At the ML-r²SCAN level, Ti4VCl5 [P4/mmm] shows a ħω_p,min of 0.29 eV.